Estimated by a model fitted to DFT

| compound | case | theory | binding energy of the pair in charge state +1 [eV] |
|---|---|---|---|
| polar orthorhombic HfO2 | Si_Hf-Fe_i pair | surrogate HSE06 | 1.11 |